Neural-network predictions for known or invented materials:

ML-HSE06 run on Ca3Pb2O3 (P4/nmm) finished: estimated electronic band gap = 0.0 eV